Learned estimates of DFT results for possibly hypothetical materials (not first-principles results):

PbMo<sub>7</sub>O<sub>16</sub> (Fm-3m), (110) facet by ML-r²SCAN → surface formation energy 1.3 J/m^2
LiMgCdAlTe4 (I-4), (110) surface by ML-r2SCAN+rVV10 → surface formation energy 0.5 J/m^2
interface of La<sub>0.5</sub>Y<sub>0.5</sub>Al<sub>0.75</sub>In<sub>0.25</sub>O<sub>3</sub> with NaSbO<sub>3</sub>, strained to K<sub>0.5</sub>Na<sub>0.5</sub>TaO<sub>3</sub> (001) by an ML model of a dielectric-dependent hybrid+SOC (remark: this method failed a lab check) → E<sub>v</sub>(La<sub>0.5</sub>Y<sub>0.5</sub>Al<sub>0.75</sub>In<sub>0.25</sub>O<sub>3</sub>) - E<sub>v</sub>(NaSbO<sub>3</sub>) 0.4 eV
Ni<sub>9</sub>Si<sub>2</sub>Sb (P4/mmm) by ML-r²SCAN → predicted energy gap 0.0 eV
La2Mn2O7 (Fd-3m) by ML-r2SCAN+U → shear modulus of elasticity 93 GPa
Cu<sub>5</sub>Al<sub>9</sub>TiS<sub>20</sub> (Cm) by ML-r²SCAN → bulk elastic modulus 89 GPa
Rb<sub>2</sub>Li<sub>2</sub>FeHgSe<sub>4</sub> (I-4m2), (1110) facet by ML-r²SCAN → surface formation energy 0.3 J/m^2
Ir<sub>5</sub>Ru<sub>4</sub> (I4/mmm), (211) facet by ML-r²SCAN → WF 4.9 eV
Ca<sub>4</sub>Ni<sub>13</sub>Nb<sub>4</sub> (Cmmm) by ML-r²SCAN → predicted energy gap 0.0 eV
Y2Fe15Co2 (R-3m) by ML-r²SCAN → predicted energy gap 0.0 eV
non-crystalline 61.9Al<sub>2</sub>O<sub>3</sub>-15La<sub>2</sub>O<sub>3</sub>-23HfO<sub>2</sub> (mol%) by ML-r2SCAN+rVV10 (remark: a learned potential made the glass) → energy of formation -3.4 eV per atom
Cs<sub>2</sub>HgZn<sub>3</sub>F<sub>12</sub> (C2/m) by ML-HSE06 → predicted energy gap 0.0 eV